ML-r²SCAN gives the neutral O vacancy (V_O) in monoclinic Cl2MoO2 in No. 12 (O-rich regime) a formation energy of 2.84 eV.
ML-r2SCAN+rVV10 predicts that Mg4InPSe4 in Cmc21 (temperature: 300) has a mean lattice thermal conductivity with one isotope of each element at 300 K by the Boltzmann equation in r2SCAN of 9.4 W/(m K).
ML-r2SCAN+rVV10 with HSE06 band edges predicts that HfO2(011) [Pbca] on WS2(0001) [P63/mmc] has a valence offset (film less substrate) of -1.71 eV.
ML-r2SCAN+rVV10 gives the rhombohedral As3Cd3GeInMn3Se12(10-11) surface in No. 146 a surface energy of 0.51 J/m2.
ML-r²SCAN predicts that the orthorhombic CrO3Rh(011) surface in No. 33 has a surface energy of 1.83 J/m2.
ML-r²SCAN gives a neutral Ti vacancy in Cu2In2TiS4 in P42/mcm (Ti-rich) a formation energy of 4.93 eV.
ML-r2SCAN+rVV10 predicts that Co(0001) on top of Ga-ended Ti2GaC(0001) (remark: this method failed a lab check) has a work of separation of 3.69 J/m².
ML-r2SCAN with HSE06 band edges predicts that substitutional Ge on the B site (Ge_B) in orthorhombic B2CsNbO6 in No. 31 (at the chemical potential limit most favorable to the defect) (remark: further charges may be stable) has a formation energy with Fermi level in mid gap of 0.71 eV.
ML-r2SCAN+rVV10 with HSE06 band edges predicts that Fm-3m TaN(100) on P63/mmc InSe(0001) (remark: this method failed a lab check) has an electron barrier of 0.01 eV.
ML-r²SCAN gives cubic FeGaMgNb in No. 216 a plasma frequency of 1.47 eV.
ML-r²SCAN gives amorphous SiO2/HfO2 with a mixed-oxide dipole layer (50% Mo, 50% P) (remark: a learned potential made the glass; this method failed a lab check; the HfO2 is largely crystalline) a threshold shift of -0.358 V.
ML-r2SCAN+rVV10 gives amorphous 33.6Ga2O3–47.3ZnO–19.1In2O3 (mol%) (remark: a learned potential made the glass) a Young's modulus of 103 GPa.
ML-r²SCAN gives a ScAu/InAlAs2(110) Schottky contact an interface energy of -0.01 J/m².
ML-r²SCAN predicts that VIr on AlGaN2(000-1) has an interface energy of 0.94 J/m².
ML-r2SCAN+rVV10 with HSE06 band edges gives LaInO3(001) [Pnma] on SrO(100) [Fm-3m] a valence offset (film less substrate) of -0.30 eV.
ML-r2SCAN+rVV10 with HSE06 band edges predicts that WSe2(0001) [P63/mmc] on SiC(110) [F-43m] has a valence offset (film less substrate) of 1.29 eV.
ML-r²SCAN gives the (010) surface of LaPtCd2 in Cmcm a work function of 2.97 eV.
ML-r²SCAN gives Sr7Ca10Lu14AgO39 in Imm2 a static dielectric constant of 19.0.
ML-r2SCAN+rVV10 gives cubic Br6ThTl2 in No. 225 a hole mass of 1.24 m_e.
ML-r²SCAN predicts that monoclinic RhZr13 in No. 12 has a shear modulus of 36.2 GPa.
ML-r²SCAN gives the triclinic Ag2Sc13(010) surface in No. 2 a work function of 3.37 eV.
ML-r2SCAN+rVV10 predicts that a-In31S55Te14 (remark: a learned potential made the glass) has a density of 4.59 g/cm³.
ML-r2SCAN+rVV10 gives hexagonal AlCsSn4Ti3 in No. 191 a bulk modulus of 36.3 GPa.
ML-r2SCAN+rVV10 predicts that Tl(0001) on top of Pt2Si(101) (remark: this method failed a lab check) has a work of separation of 1.70 J/m².